Q: What does ML-r2SCAN+rVV10 give for CsCuRh2Se4 (cesium copper rhodium selenide) (space group #63)?
A: The ΔHf is -0.60 eV per atom.